These calculated values have been blurred a little, so none is exact

Q: What does approximate HSE06 give for a vacancy on the Hf site in monoclinic HfO2 (remark: the host may rearrange around v_Hf(0); the host may rearrange around v_Hf(-1))?
A: The (0/-1) level measured from the valence band maximum is 1.59 eV.